# Properties predicted by machine learning for known or invented materials (not calculations)

[ML-DFT (r2SCAN)] B18Co64Ta10Zr8 glass (remark: a learned potential made the glass): formation energy E_f = -0.07 eV/atom